orthorhombic Al₄Pt₂ZrSc [Amm2, #38]
functional: ML-r²SCAN
highest plasma frequency: 4.2 eV